ML estimates for known or invented materials (not simulated directly)

[ML-r2SCAN] Al7Cu [Fm-3m, #225]: Poisson coefficient = 0.278
[ML-r2SCAN] Mn6PtGd2Si4 [P4/nmm, #129]: Poisson coefficient = 0.216
[ML-r2SCAN] Mn3Zr5Sc [P63/mcm, #193]: Poisson coefficient = 0.261
[ML-r2SCAN] reedmergnerite (NaBSi3O8): Poisson coefficient = 0.226
[ML-r2SCAN] Lu2ZnS2O14Se2 [P-1, #2]: Poisson coefficient = 0.240
[ML-r2SCAN] VNb9O25 [P21/m, #11]: Poisson coefficient = 0.309
[ML-r2SCAN] LuTi4C2 [Cmcm, #63]: Poisson coefficient = 0.249
[ML-r2SCAN] Zn2NiSc3 [P4/mmm, #123]: Poisson coefficient = 0.280
[ML-r2SCAN] FeCo3P2 [P4/mmm]: Poisson coefficient = 0.292
[ML-r2SCAN] GaIr4Sb12 [Im-3, #204]: Poisson coefficient = 0.276
[ML-r2SCAN] Ru7InTa4Hf6 [P-3m1, #164]: Poisson coefficient = 0.300
[ML-r2SCAN] Ni4Zr3Ge4 [Immm, #71]: Poisson coefficient = 0.254
[ML-r2SCAN] InSi3As2P2 [P3m1, #156]: Poisson coefficient = 0.239
[ML-r2SCAN] NiCoTiSc [F-43m, #216]: Poisson coefficient = 0.289
[ML-r2SCAN+rVV10] Ge4H4N4Br2 [P21/c, #14]: Poisson coefficient = 0.265
[ML-r2SCAN] Ga5Au [I4/mcm, #140]: Poisson coefficient = 0.342